Crystal & Method & Remark & Valence offset (film less substrate) [eV] \\
\hline
HgCdTe2(100) [zincblende (110)]/SrTiO3(100) junction & ML-r²SCAN+rVV10 with HSE06 band edges & - & 2.43 \\
GdAlO3(100)/Cs2PtCl6(110) junction & ML-r²SCAN+rVV10 with HSE06 band edges & 4f levels left out & 0.60 \\
CuGaSe2(110)/BiFeO3(11-20) junction & ML-r²SCAN+rVV10 with HSE06 band edges & - & 1.87 \\
R-3c AlF3(0001) on P3121 AlAsO4(01-12) & ML-r²SCAN+rVV10 with HSE06 band edges & - & -2.66 \\
Rb2HgO2(001)/tetragonal BaTiO3(210) junction & ML-r²SCAN+rVV10 with HSE06 band edges & - & -0.75 \\
KBr(100)/Ba2PdF6(100) junction & ML-r²SCAN+rVV10 with HSE06 band edges & - & 0.25 \\
CuGaS2(101)/cubic GeTe(100) junction & ML-r²SCAN+rVV10 with HSE06 band edges & - & -1.14 \\
TlInSe2(211)/AlGaO3(0001) [P6_3/mmc] junction & ML-r²SCAN+rVV10 with HSE06 band edges & - & 3.29 \\
tetragonal GeO2(110)/RuGe(100) junction & ML-r²SCAN+rVV10 with HSE06 band edges & - & -3.17 \\
MoSe2(0001)/InVO4(011) junction & ML-r²SCAN+rVV10 with HSE06 band edges & - & 3.22 \\
hexagonal GaN(10-10)/KHgF3(100) junction & ML-r²SCAN+rVV10 with HSE06 band edges & - & 0.88 \\
TbN(100)/orthorhombic BaTiO3(100) junction & ML-r²SCAN+rVV10 with HSE06 band edges & 4f levels left out & 2.09 \\
R-3m SnSb2Te4(0001) on F-43m ZnSe(110) & ML-r²SCAN+rVV10 with HSE06 band edges & - & 1.29 \\
AgCu2PS4(110)/monoclinic Ga2O3(100) junction & ML-r²SCAN+rVV10 with HSE06 band edges & - & 2.46 \\
HfO2(001) [Pbca]/Ca2Ta2O7(110) junction & ML-r²SCAN+rVV10 with HSE06 band edges & - & -1.95 \\
hexagonal GaN(0001)A/WSe2(0001) junction & ML-r²SCAN+rVV10 with HSE06 band edges & - & -1.81 \\